Neutral V_Te in ZnBiCsTe3 (space group No. 63) (Te-rich) was studied in ML-r2SCAN+rVV10, where its defect formation energy equals 1.8 eV.